Machine-learning estimates, not calculations

estimated HSE06 gives the W_Hf–V_O complex in hafnium oxide (Pca21, No. 29) (remark: shallow levels aren't counted) an acceptor ionization energy (0/-) of 4.55 eV. ML-estimated HSE06 gives the Re_Al–Sr_Al complex in aluminum nitride (remark: shallow levels aren't counted) an acceptor ionization energy (0/-) of 3.82 eV.